* MnAlO3 (P-1, #2): ML-r²SCAN+U E_f -2.69 eV/atom
* SrZn2Al2Ge2 (R-3m, #166): ML-r2SCAN E_f -0.29 eV/atom
* ZrAl2Si2 (Cmcm, #63): ML-r2SCAN E_f -0.35 eV/atom
* InGa3(BO3)4 (P21/c, #14): ML-r²SCAN+rVV10 E_f -2.39 eV/atom
* Sr5Pd (C2/m, #12): ML-r2SCAN E_f -0.21 eV/atom
* Gd2W4O15 (P21/c, #14): ML-r²SCAN+U E_f -2.64 eV/atom
* BaMn2BiAs (P-6c2): ML-HSEsol E_f -0.71 eV/atom
* Nb5FeSn2Ge4 (P4/mmm, #123): ML-r2SCAN E_f -0.24 eV/atom
* Y8Lu2Ga3Co9O30 (P-1, #2): ML-r2SCAN E_f -2.62 eV/atom
* Ba3Ti2Sn3Pb2O5 (P-1): ML-r²SCAN+rVV10 E_f -2.09 eV/atom
* Y3CoPd (Amm2, #38): ML-r2SCAN E_f -0.36 eV/atom
* C6H14AgClN2O4 (P21/m, #11): ML-r²SCAN+rVV10 E_f -0.35 eV/atom
* ZrNbPt4 (C2/m, #12): ML-r2SCAN E_f -0.93 eV/atom
* Zn3Os5CuGe (Cm, #8): ML-r2SCAN E_f 0.11 eV/atom
* BaCuO2 (C2/m): ML-r²SCAN+U E_f -1.84 eV/atom
* Sc3PtO (Cmcm, #63): ML-r2SCAN E_f -1.87 eV/atom